H in Pt at 500 K was studied in ML-r²SCAN, where its segregation free energy at grain boundaries (ΔF_seg) equals -0.15 eV.

Within ML-r²SCAN, a ZrRu₂/BeTe(110) Schottky junction is found to have an interface energy of 0.53 J/m^2.

K₂SrScTlF₈ [Fm3̄m] was studied in ML-HSE, where its estimated VBM–CBM gap equals 6.27 eV.

Interstitial O in SrGa4O7 [C2/c] was studied in ML-HSE (remark: further charges may be stable), where its transition level ε(-1/0) measured from the VBM equals 2.51 eV.

The (001) facet of Ca₂V₂C₃ [C2/m] was studied in ML-r²SCAN, where its E_surf equals 0.97 J/m^2.

Within ML-HSE06 with spin–orbit coupling, InAs0.6875P0.3125/AlAs0.6875Sb0.3125 on InP(001) (remark: this method failed a lab check) is found to have a valence band offset of InAs₀.₆₈₇₅P₀.₃₁₂₅ with respect to AlAs₀.₆₈₇₅Sb₀.₃₁₂₅ of 0.09 eV.

Mg dissolved in Ni at 800 K was studied in ML-r²SCAN, where its segregation free energy at grain boundaries (ΔF_seg) equals -0.55 eV.

Within ML-r²SCAN, Ir₂CuZn₈ [Immm] (remark: without LO-TO splitting) is found to have a highest-frequency Γ mode without LO–TO splitting of 248 cm^-1.

A Geᵢ center in Ba₂GeO₃ [P3̄] was studied in ML-HSE (remark: further charges may be stable), where its transition level ε(0/+1) measured from the VBM equals 1.74 eV.

Within ML-r²SCAN, CsCe2(PO4)3 [R-3c] is found to have an electron effective mass of 48 m_e.

Within ML-r²SCAN, ZnRh₂Ir [P4/mmm] is found to have an E_f of -0.15 eV atom⁻¹.

Within ML-r²SCAN, La₂Rh₃ZnGe₄ [P4̄m2] is found to have a shear modulus G of 36.0 GPa.

Within ML-r²SCAN, Li8Si2GeO10 [P21] is found to have a bulk modulus of 82 GPa.

Within ML-r2SCAN with hybrid band edges, the amorphous TiO₂–Ge interface (remark: a learned potential made the glass; this method failed a lab check) is found to have a conduction band discontinuity (TiO₂ relative to Ge) of 1.06 eV.

Within ML-r2SCAN+U, Cs2TlCrBr6 [C2/m] is found to have a shear modulus G of 6.4 GPa.

Within ML-r2SCAN, quasi-harmonic to first order, Ca₂Mg₁₇ScAl₁₀Pd₃ [Imm2] is found to have an αV/3 at 300 K (r2SCAN) of 16.0 ppm/°C.